Properties predicted by machine learning for materials that may not exist (not simulated directly):

Calculations on the Os(10-10)/single-layer PdSe2 junction with ML-r2SCAN+rVV10 with HSE06 band edges (remark: this method failed a lab check) yield an n-type barrier height of 1.2 eV. With ML-DFT-HSE06, we obtain for Ag on the Ga site (AgGa) in Ag2GaFeO4 (No. 63) (remark: further charges may be stable) a (+/0) CTL above the VBM of 0.2 eV. Calculations on a-BiScZrOxNy (Bi:Sc:Zr = 71:16:13, O:N = 56:44) with ML-r2SCAN+rVV10 (remark: a learned potential made the glass) yield a formation energy per atom (E_form) of -1.4 eV/atom. With ML-r2SCAN+D4, we obtain for HgC4Sb2H4Br2 (No. 12) a bulk elastic modulus of 23 GPa. With ML-DFT-r2SCAN, we obtain for the neutral O vacancy (VO) in Se2O5 (No. 4) (O-rich limit) an E_form of 0.7 eV. With ML-r2SCAN+rVV10, we obtain for Y3RhN4 (C2/m) a shear modulus G of 107 GPa. With ML-r2SCAN+rVV10 with HSE06 band edges, we obtain for Cu(100) [Fm-3m]/AlInN2(010) [Pmc2_1] [wurtzite (10-10)], coincidence cell 3 (remark: this method failed a lab check) an n-type barrier height of 0.9 eV. With ML-r2SCAN with hybrid band edges, we obtain for amorphous Ca2Sm2O5 on GaN (remark: a learned potential made the glass; this method failed a lab check; 4f levels left out) a conduction band offset (insulator relative to the semiconductor) of 1.2 eV. Calculations on Cd2SiS4 (Fd-3m) with ML-r2SCAN+rVV10 yield a bulk elastic modulus of 80 GPa. With ML-r2SCAN with HSE06 band edges, we obtain for AuCu on ZnSe(001) (remark: this method failed a lab check) an n-type barrier height of 1.2 eV. Calculations on the Ni(Cd) alloy at 800 K with ML-DFT-r2SCAN yield a grain boundary segregation free energy of -0.7 eV. Calculations on Fe4Si5MoRu9N4 (Immm) with ML-DFT-r2SCAN (remark: without LO-TO splitting) yield a highest optical phonon frequency at Γ of 675 cm⁻¹. Calculations on NaBa2ReO6 (No. 87) with ML-DFT-r2SCAN yield a bulk elastic modulus of 92 GPa. With ML-DFT-r2SCAN, we obtain for Ti3V (No. 225) (remark: without LO-TO splitting) a highest optical phonon frequency at Γ of 247 cm⁻¹. With ML-DFT-r2SCAN, we obtain for TaZr3 (No. 12) an estimated energy band gap of 0.0 eV. Calculations on the (010) Li3NiFe4O8 surface (No. 1) (from the bulk band edges) with ML-DFT-HSE06 yield an E_vac − E_VBM of 4.9 eV. With ML-rev-vdW-DF2, we obtain for LaTa3VSbSe3S6 (No. 115) an estimated energy band gap of 0.0 eV. Calculations on CaRe9Ru50 (No. 189) with ML-DFT-r2SCAN yield an intraband plasma frequency of 4.2 eV. With ML-DFT-r2SCAN, we obtain for the La3S4/O-terminated diamond(110) contact an interface energy per unit area of -1.8 J/m². Calculations on LaBiRu2O7 (No. 74) with ML-DFT-HSE06 yield an estimated energy band gap of 1.0 eV. With ML-DFT-HSE06, we obtain for H21C37BrN13 (P1) an estimated energy band gap of 0.4 eV. With ML-DFT-r2SCAN, we obtain for a-Ge0.39As0.2Te0.29Se0.12 (remark: a learned potential made the glass) a low-frequency dielectric constant of 22. Calculations on a-Si0.64Mg0.19Ti0.17O1.81 with ML-DFT-r2SCAN (remark: a learned potential made the glass) yield an estimated Eg including tail states of 3.1 eV. Calculations on LaPd3(100) [Pm-3m] deposited on HfSi2(010) [Cmcm] with ML-r2SCAN+rVV10 (remark: this method failed a lab check) yield a separation work of 4.2 J/m².